1. a-Fe0.5Co0.32B0.18: ML-r²SCAN (remark: a learned potential made the glass) formation energy relative to the pure elements 0.02 eV per atom
2. SnO2 (100) covered by Sc (0001): ML-r²SCAN+rVV10 with HSE06 band edges n-type barrier height -0.43 eV